Surrogate-model predictions for real and hypothetical materials (not calculations):

ML-r2SCAN meta-GGA gives a-Si-P-Al-O-N (cation ratio Si:P:Al = 52:39:9, N/(N+O) = 0.5) (remark: a learned potential made the glass) a static dielectric constant of 6.5. ML-r2SCAN meta-GGA gives a-BiNbBOx (Bi:Nb:B = 52:25:23) (remark: a learned potential made the glass) a static dielectric constant of 24. ML-r2SCAN meta-GGA predicts that a-AlHfSiZrOx (Al:Hf:Si:Zr = 45:44:7:4) (remark: a learned potential made the glass) has a static dielectric constant of 13. ML-r2SCAN meta-GGA predicts that amorphous In65Ge25Zn10 oxide (remark: a learned potential made the glass) has a static dielectric constant of 14.